Formula; Symmetry; Case; Theory; Frequency at which the normalised accumulated lattice thermal conductivity reaches 90% [cm-1]
Cu2GeO4; R-3c; at 300 K; ML-r2SCAN+U; 163
nickel carbodiimide; P6_3/mmc, No. 194; at 300 K; ML-r2SCAN; 232
Hg1 Pt1 S2; I-42d, No. 122; at 300 K; ML-r2SCAN; 127
Cu1 La2 O1 P2; C2/m, No. 12; at 300 K; ML-r2SCAN; 123
ordered Eu2BBr0.5Cl0.5N2; R-3m, No. 166; at 300 K; ML-r2SCAN; 101
Pb1 S3 Sc1; R-3, No. 148; at 300 K; ML-r2SCAN+rVV10; 137
B2 Ba1 C2; I4/mcm, No. 140; at 300 K; ML-r2SCAN; 584
ZrTeO3; P41; at 300 K; ML-r2SCAN; 140
Na2 P2 S6 Sn1; P-3, No. 147; at 300 K; ML-r2SCAN+rVV10; 136
Hf2 Se6 Ti1; P2_1/c, No. 14; at 300 K; ML-r2SCAN+rVV10; 89
Ge1 Mg2 Mn1 S4; I-4, No. 82; at 300 K; ML-r2SCAN; 116
Ca2 Ni1 O6 Ti1; R-3, No. 148; at 300 K; ML-r2SCAN+U; 421
Ga1 Na1 O6 Sb1 Y1; Pc, No. 7; at 300 K; ML-r2SCAN+U; 192
B7 I1 P10; P-31m, No. 162; at 300 K; ML-r2SCAN; 297
Ba1 P2 S8 Sn1; P-3, No. 147; at 300 K; ML-r2SCAN+rVV10; 191
Ge1 O6 Zn1 Zr1; P-31c, No. 163; at 300 K; ML-r2SCAN; 212